Zr<sub>3</sub>Ti<sub>9</sub>MnGe<sub>27</sub> [C2/m, monoclinic]
functional: ML-r2SCAN
plasma frequency: 2.49 eV

amorphous Si0.9Mg0.1O1.9 on 4H-SiC
functional: ML-r²SCAN with hybrid band edges
remark: a learned potential made the glass; this method failed a lab check
electron barrier: 2.89 eV

Ca<sub>3</sub>HfGe<sub>4</sub>As<sub>2</sub>(100) surface [Imm2, orthorhombic]
functional: ML-r²SCAN+rVV10
surface energy: 0.85 J/m2

Al<sub>2</sub>O<sub>3</sub>/crystalline V<sub>3</sub>ScN<sub>4</sub> interface
functional: ML-r2SCAN
remark: a learned potential made the glass
unrelaxed work of separation: 1.26 J/m²

amorphous Si69Zr24B7 oxynitride with 12% N
functional: ML-r²SCAN with HSE06's shift
remark: a learned potential made the glass; this method failed a lab check
predicted Tauc gap: 4.89 eV

bilayer Zr2PS2
functional: ML-r²SCAN+rVV10
remark: this method failed a lab check
work of separation: 0.327 J/m²

BiRuIrTeSe<sub>2</sub> [Pc, monoclinic], at 300 K
functional: ML-r2SCAN
isotopically pure lattice thermal conductivity: 10.7 W/(m K)

CaCoPbAl [I-43d, cubic]
functional: ML-r2SCAN
formation energy: -0.16 eV/atom

CdPt on amorphous ZrO2
functional: ML-r2SCAN
remark: a learned potential made the glass
unrelaxed work of separation: 1.10 J/m²

Rb<sub>11</sub>BaPu<sub>5</sub>Tl<sub>6</sub>O<sub>25</sub> [C2/m, monoclinic]
functional: ML-r2SCAN
hole mass: 5.1 m_e

MoRhSn [F-43m, cubic]
functional: ML-r2SCAN
predicted band gap: 0.00 eV

Zn<sub>2</sub>P<sub>2</sub>S<sub>6</sub> [C2/m, monoclinic], aluminum interstitial (Al<sub>i</sub>), in the growth that favours it most
functional: ML-r²SCAN+rVV10 with HSE06 band edges
remark: further charges may be stable
formation energy with Fermi level in mid gap: 2.87 eV

interface of CaTi<sub>0.75</sub>Hf<sub>0.25</sub>O<sub>3</sub> with Ba<sub>0.5</sub>Ca<sub>0.5</sub>Sn<sub>0.75</sub>Ti<sub>0.25</sub>O<sub>3</sub> on a (001) YLuO<sub>3</sub> substrate
functional: an ML model of a dielectric-dependent hybrid + SOC
remark: this method failed a lab check
electron barrier from the first layer into the second: 0.45 eV

Sr4MgIn3 [R-3m]
functional: ML-r2SCAN
plasma frequency: 4.06 eV

Hf<sub>3</sub>Mn<sub>3</sub>Al<sub>18</sub>Si<sub>2</sub> [P6<sub>3</sub>/mmc, hexagonal]
functional: ML-r2SCAN
plasma frequency: 2.57 eV

Y<sub>2</sub>Cu<sub>2</sub>Ga [Cmmm, orthorhombic]
functional: ML-r2SCAN
phonon-limited resistivity at 300 K: 38.2 μΩ cm

Al<sub>0.5</sub>Sn<sub>0.5</sub>O<sub>1.5</sub>N<sub>0.17</sub>/Si interface
functional: ML-r²SCAN with hybrid band edges
remark: a learned potential made the glass; this method failed a lab check
electron barrier: -0.50 eV

SnTeS [P2<sub>1</sub>/c, monoclinic], at 300 K
functional: ML-r²SCAN+rVV10
isotopically pure lattice thermal conductivity: 0.94 W/(m K)

glassy Ge<sub>19</sub>Si<sub>22</sub>Te<sub>55</sub>Se<sub>4</sub> (at.%)
functional: ML-r²SCAN with HSE06's shift
remark: a learned potential made the glass; this method failed a lab check
predicted Tauc gap: 0.87 eV

GeSe (100) contacted by Mo<sub>5</sub>Si<sub>3</sub> (110)
functional: ML-r²SCAN+rVV10 with HSE06 band edges
remark: this method failed a lab check
electron barrier: 0.48 eV

MgRuY(010) surface [Cmcm, orthorhombic]
functional: ML-r2SCAN
adsorption energy of H by r2SCAN: -0.70 eV

AgZnCl<sub>3</sub> [C2/c, monoclinic]
functional: ML-r²SCAN+rVV10
shear modulus: 7.4 GPa

Sr<sub>3</sub>ScAs<sub>3</sub> [Pnma, orthorhombic]
functional: ML-r²SCAN+rVV10
bulk modulus: 43.7 GPa

Sn<sub>15</sub>CF<sub>64</sub>(001) surface [P1, triclinic]
functional: ML-r²SCAN+rVV10
surface energy: 0.22 J/m2

interface of Cd<sub>0.625</sub>Zn<sub>0.375</sub>Se with Zn<sub>0.4375</sub>Mg<sub>0.5625</sub>S<sub>0.4375</sub>Se<sub>0.5625</sub> on a (001) AlAs substrate
functional: ML-HSE06 + SOC
remark: this method failed a lab check
hole barrier from the first layer into the second: 0.81 eV

Mg<sub>6</sub>Fe(100) surface [Cmcm, orthorhombic]
functional: ML-r2SCAN
adsorption energy of N by r2SCAN: -1.01 eV

Al<sub>3</sub>CuNi<sub>2</sub>Pt<sub>2</sub> [Cmmm, orthorhombic]
functional: ML-r2SCAN
predicted band gap: 0.00 eV

Zn<sub>3</sub>BeS<sub>4</sub> [P-43m, cubic]
functional: ML-r2SCAN
electronic permittivity by r2SCAN: 5.30

CoSi<sub>2</sub> in contact with GaSb (110)
functional: ML-r2SCAN
interface energy: 1.33 J/m²

amorphous Hf52Si38Ni10 oxide
functional: ML-r²SCAN+rVV10
remark: a learned potential made the glass
density: 6.30 g/cm³

BiCdI<sub>2</sub> [P-3m1, trigonal]
functional: ML-HSE06
predicted band gap: 0.79 eV

Zr<sub>2</sub>V<sub>3</sub>Ru [P6<sub>3</sub>/mmc, hexagonal]
functional: ML-r2SCAN
predicted band gap: 0.00 eV